Surrogate-model predictions

Within surrogate r2SCAN, diffusing Ni interstitials in the +1 charge state in C (diamond-cubic) is found to have an activation energy for migration of 0.92 eV. Cu_int in the 0 charge state in Hf0.5Zr0.5O2 in hafnia's polar orthorhombic form, with Hf and Zr in alternate (001) planes was studied in ML-r2SCAN, where its migration barrier equals 1.23 eV.